formula; symmetry; case; method; remark; result
(31-2) Cs2SiTe3 surface; C2/m, monoclinic; -; ML-r²SCAN+rVV10; -; surface energy 0.21 J/m²
Al5Ga6Y; Cmmm, orthorhombic; -; ML-DFT-PBEsol; -; predicted band gap 0.00 eV
Ti3CO3; P21/m, monoclinic; -; ML-DFT-r2SCAN; -; bulk modulus 177 GPa
crystalline NbAlC2/amorphous HfO2; -; -; ML-DFT-r2SCAN; a learned potential made the glass; unrelaxed work of separation 2.75 J/m²
(001) Ag2GaZn2Mg2BS8 surface; P-1, triclinic; from the bulk band edges; ML-r²SCAN+rVV10; -; ionization energy 6.29 eV
Ni2Nb; Immm, orthorhombic; -; ML-DFT-r2SCAN; -; formation energy -0.22 eV per atom
Mg4Sb2Te; I-42d, tetragonal; -; an ML model of an optimally tuned hybrid with spin-orbit coupling; -; predicted band gap 1.86 eV
amorphous Al59Ta41 oxide; -; -; ML-r²SCAN with HSE06's shift; "a learned potential made the glass; this method failed a lab check"; predicted Tauc gap 4.93 eV
gallium nitride (GaN); P63/mmc, hexagonal; missing N atom; ML-DD-RSH-CAM; further charges may be stable; transition level above valence band (+1/0) 3.19 eV
Ta4IrSi; Cmcm; -; ML-DFT-r2SCAN; -; predicted band gap 0.00 eV
In2SbTe2; Cm; -; ML-DFT-r2SCAN; -; electronic permittivity by r2SCAN 10.5
non-crystalline Si-Ge-Sn-Ca-O (cation ratio Si:Ge:Sn:Ca = 62:15:14:9); -; -; ML-r²SCAN with HSE06's shift; "a learned potential made the glass; this method failed a lab check"; predicted Tauc gap 4.89 eV
Fe4SiO8; C2/m; (010) surface, from the bulk band edges; ML-DFT-HSE06; -; ionization energy 7.34 eV
ScSb3O6; P21, monoclinic; interstitial Sb diffusion, ion charge: 2, path: the easiest; ML-r²SCAN on a learned potential's paths; -; migration barrier 0.57 eV
non-crystalline germanium-tellurium-sulfur (17 at.% Ge, 73 at.% Te and 10 at.% S); -; -; ML-r²SCAN+rVV10; a learned potential made the glass; Young's modulus 19.1 GPa
YLaCaPo4; Cm, monoclinic; -; ML-r²SCAN and r²SCAN+rVV10; -; static dielectric constant 18.0
PtPd5Mg6; P4mm, tetragonal; -; ML-DFT-r2SCAN; -; formation energy -0.74 eV per atom
(211) ZnCa3O surface; Pm-3m, cubic; -; ML-DFT-r2SCAN; -; surface energy 0.75 J/m²
Ti2Ta2Nd2GeO14; Fd-3m, cubic; -; ML-DFT-r2SCAN; -; static dielectric constant 61.6
CuSr2F6; Cmce, orthorhombic; -; ML-r²SCAN and HSE06; -; static dielectric constant 6.7
(031) Mg2YO4H surface; Pnma, orthorhombic; -; ML-r²SCAN+rVV10; -; ionization energy 5.33 eV
amorphous Al52Si35Hf13 oxynitride with 20% N; -; -; ML-r²SCAN with HSE06's shift; "a learned potential made the glass; this method failed a lab check"; predicted Tauc gap 4.99 eV
Fe/c-BN (001) Schottky junction; -; -; ML-r²SCAN with HSE06 band edges; this method failed a lab check; electron barrier 3.28 eV
vanadyl arsenate (VO(AsO4)); P4/n, tetragonal; F on the O site, at the chemical potential limit most favorable to the defect; ML-r²SCAN with HSE06 band edges; further charges may be stable; formation energy with Fermi level in mid gap -0.18 eV
FeNb9NaSb5; Immm, orthorhombic; -; ML-PBEsol+SOC; -; phonon-limited resistivity at 300 K 114 μΩ cm
Ca2InFe6Te16Rh3; Cmcm; -; ML-DFT-r2SCAN; -; plasma frequency 1.19 eV
Ir2MoSi2; I4/mmm, tetragonal; -; ML-DFT-r2SCAN; -; shear modulus 123 GPa
CaHf/amorphous HfSiO4; -; -; ML-DFT-r2SCAN; a learned potential made the glass; unrelaxed work of separation 2.62 J/m²
Er3Li3Se2S4; P-42m, tetragonal; -; ML-DFT-HSE06; 4f levels left out; predicted band gap 2.54 eV
Mo3Co/amorphous HfO2; -; -; ML-DFT-r2SCAN; a learned potential made the glass; unrelaxed work of separation 2.74 J/m²
PtZnF6; R-3, rhombohedral; F self-interstitial; ML-r²SCAN with HSE06 band edges; further charges may be stable; transition level above valence band (0/-1) 2.28 eV
AlxGa1−xN (x = 0.625)/Mg0.1875Cd0.25Zn0.5625O heterojunction on GaN(0001); -; -; ML-HSE06+SOC; this method failed a lab check; hole barrier from the first layer into the second -0.37 eV